Magnesium on the germanium site in GeMgO₆Y₂ [No. 146] was studied in ML-hybrid DFT (HSE06) (remark: further charges may be stable), where its charge-state transition level (-/0) referenced to the VBM equals 0.90 eV.